Estimates, from a fitted model

Table. ML-estimated band-gap energy [eV].
SbLaSSe₂ is 0.98
Fe₃P₁.₇₅Mn₀.₂₅S₈ is 1.47
In₃AlLi₆Se₉ is 2.85
Er₂Cl₃N (space group P1̄, no. 2) is 3.49
Tl₀.₈In₀.₅Sn₀.₅Se₂ is 1.37
Cu₂ZnSnS₁.₁₁Se₂.₈₉ is 1.17
MoYN₃ is 1.75
Sr₁.₉Ba₀.₁AlSbSe₅ is 2.05
Rb₀.₉₆Tl₀.₀₄Cl is 7.20
B₀.₅In₀.₅P (space group F4̄3m, no. 216) is 1.74
In₀.₉₈Al₀.₀₂N is 0.95
ScLiRb₂I₆ is 2.95
Ga₀.₆₈In₀.₃₂As₀.₅Sb₀.₅ (space group F4̄3m, no. 216) is 0.52
K₂SeI₆ is 1.32
YbFe₃B₄O₁₂ is 2.48
Ba4La3Ag3Se3S7 is 2.47